Predictions of a model fitted to DFT for materials that may not exist.

| Formula | Functional | Remark | Gravimetric density [g/cm^3] |
|---|---|---|---|
| amorphous Ga32Sb7S61 | ML-r²SCAN+rVV10 | a learned potential made the glass | 3.50 |
| amorphous Hf14P6Se39Te41 | ML-r²SCAN+rVV10 | a learned potential made the glass | 5.57 |
| amorphous Hf38Ti34La28 oxide | ML-r²SCAN+rVV10 | a learned potential made the glass | 6.73 |
| amorphous As22Ge78 | ML-r²SCAN+rVV10 | a learned potential made the glass | 5.24 |
| amorphous 53.7TeO2-32HfO2-14.3Ta2O5 (mol%) | ML-r²SCAN+rVV10 | a learned potential made the glass | 6.82 |
| amorphous Bi20Se36S44 | ML-r²SCAN+rVV10 | a learned potential made the glass | 4.26 |
| amorphous Al71Hf17Ti12 oxide | ML-r²SCAN+rVV10 | a learned potential made the glass | 4.67 |
| amorphous Ge29Si40Se31 | ML-r²SCAN+rVV10 | a learned potential made the glass | 3.93 |
| amorphous Sn87Ge13 oxide | ML-r²SCAN+rVV10 | a learned potential made the glass | 6.30 |
| amorphous Fe54B27Co19 | ML-r2SCAN | a learned potential made the glass | 7.45 |
| amorphous Si59Fe37Zn4 oxide | ML-r²SCAN+rVV10 | a learned potential made the glass | 3.02 |
| amorphous Al0.76La0.24O0.879N0.414 | ML-r²SCAN+rVV10 | a learned potential made the glass | 4.15 |
| amorphous Si40Ca28Co23Ni9 oxynitride with 12% N | ML-r²SCAN+rVV10 | a learned potential made the glass | 3.38 |
| amorphous Si0.68Al0.17Ba0.15O0.559N0.804 | ML-r²SCAN+rVV10 | a learned potential made the glass | 3.42 |
| amorphous Sb45S55 | ML-r²SCAN+rVV10 | a learned potential made the glass | 4.23 |
| amorphous Sb70Ta30 oxynitride with 16% N | ML-r²SCAN+rVV10 | a learned potential made the glass | 6.61 |
| amorphous 39.3Ta2O5-51.9TiO2-8.9Al2O3 (mol%) | ML-r²SCAN+rVV10 | a learned potential made the glass | 6.11 |
| amorphous 47.1SrO-46HfO2-7La2O3 (mol%) | ML-r²SCAN+rVV10 | a learned potential made the glass | 6.63 |
| amorphous 46.4TiO2-43.1HfO2-10.5Y2O3 (mol%) | ML-r²SCAN+rVV10 | a learned potential made the glass | 6.49 |
| amorphous Sc40Hf33Si27 oxide | ML-r²SCAN+rVV10 | a learned potential made the glass | 5.37 |
| amorphous 69Al2O3-31Sc2O3 (mol%) | ML-r²SCAN+rVV10 | a learned potential made the glass | 3.35 |
| amorphous 79.8ZrO2-11Lu2O3-4.6La2O3-4.6HfO2 (mol%) | ML-r²SCAN+rVV10 | a learned potential made the glass | 6.41 |
| amorphous Co65B20W15 | ML-r2SCAN | a learned potential made the glass | 10.83 |
| amorphous 37.6SnO2-17.6In2O3-34.1SiO2-10.6ZnO (mol%) | ML-r²SCAN+rVV10 | a learned potential made the glass | 5.36 |
| amorphous Ge19Si60S21 | ML-r²SCAN+rVV10 | a learned potential made the glass | 3.19 |
| amorphous Si36As33Zn31 oxide | ML-r²SCAN+rVV10 | a learned potential made the glass | 3.67 |
| amorphous Fe72B12Co16 | ML-r2SCAN | a learned potential made the glass | 7.65 |
| amorphous 74.7SiO2-12.6CaO-5.3B2O3-7.4ZnO (mol%) | ML-r²SCAN+rVV10 | a learned potential made the glass | 2.47 |
| amorphous 41.6Ta2O5-35.4La2O3-23ZrO2 (mol%) | ML-r²SCAN+rVV10 | a learned potential made the glass | 7.09 |
| amorphous 78SiO2-18.3Al2O3-3.7Li2O (mol%) | ML-r²SCAN+rVV10 | a learned potential made the glass | 2.38 |
| amorphous 74.9SnO2-16.4TiO2-6.2ZnO-2.6In2O3 (mol%) | ML-r²SCAN+rVV10 | a learned potential made the glass | 6.20 |
| amorphous 76.5SiO2-13P2O5-10.5B2O3 (mol%) | ML-r²SCAN+rVV10 | a learned potential made the glass | 2.23 |